Within an ML model of the study of adsorption in HSE06+D4 (starting from r²SCAN's structures), the (111) surface plane of Pr₃InN (space group Pm3̄m) is found to have an OH adsorption energy (HSE06+D4) of -2.60 eV.
The (011̄8) surface plane of Ti₃Cr₂₅ (space group R3̄m) was studied in an ML model of the study of adsorption in HSE06 (starting from r²SCAN+rVV10's structures), where its adsorption energy E_ads of S at the HSE06 level equals -3.48 eV.
Within ML-RPBE, the (101) surface of Y2ZrInC (space group P4/mmm) is found to have a N adsorption energy (RPBE) of -2.17 eV.
Within ML-RPBE, the (112̄3) surface plane of Tl₂S₃ (space group P6₃mc) is found to have a H adsorption energy (RPBE) of 0.06 eV.